Machine-learning estimates, not calculations

At the estimated HSE06 level, a nearest-neighbor pair of a chromium atom at an interstitial site and a sulfur atom occupying an oxygen site in rutile TiO2 shows an energy released by the reaction S_O(0) + Cr_i(+3) → S_O–Cr_i(+3) of 0.19 eV.